# Output of a DFT surrogate for real and hypothetical materials

With ML-r2SCAN meta-GGA, we obtain for tetragonal Rb₃Zn₂F₇ [I4/mmm] a r²SCAN energy gap without spin-orbit interaction of 5.03 eV.
With ML-r2SCAN meta-GGA, we obtain for rhombohedral Ca₂NBr [R-3m] a r²SCAN energy gap without spin-orbit interaction of 2.75 eV.
With ML-r2SCAN meta-GGA, we obtain for Y3SbS6 [Cmc21] a r²SCAN energy gap without spin-orbit interaction of 1.27 eV.
Calculations on rhombohedral KPaSb₂ [R-3m] with ML-r2SCAN meta-GGA yield a r²SCAN energy gap without spin-orbit interaction of 1.03 eV.
With ML-r2SCAN meta-GGA, we obtain for monoclinic P₁₂H₈Cl₄N₂ [C2/c] a r²SCAN energy gap without spin-orbit interaction of 2.72 eV.
Calculations on monoclinic SrAg₂SiSe₂O₂ [C2] with ML-r2SCAN meta-GGA yield a r²SCAN energy gap without spin-orbit interaction of 1.01 eV.
Calculations on trigonal MgZnSnF₆ [P312] with ML-r2SCAN meta-GGA yield a r²SCAN energy gap without spin-orbit interaction of 4.12 eV.
With ML-r2SCAN meta-GGA, we obtain for KRbAu2N2 [P21/m] a r²SCAN energy gap without spin-orbit interaction of 0.54 eV.
With ML-r2SCAN meta-GGA, we obtain for orthorhombic CdPd₂(AsO₄)₂ [Fddd] a r²SCAN energy gap without spin-orbit interaction of 1.02 eV.
With ML-r2SCAN meta-GGA, we obtain for KZnAlF6 [P-31c] a r²SCAN energy gap without spin-orbit interaction of 6.45 eV.
Calculations on orthorhombic YAgHfS₄ [Imma] with ML-r2SCAN meta-GGA yield a r²SCAN energy gap without spin-orbit interaction of 1.15 eV.
With ML-r2SCAN meta-GGA, we obtain for triclinic Sr(PF₆)F [P-1] a r²SCAN energy gap without spin-orbit interaction of 7.76 eV.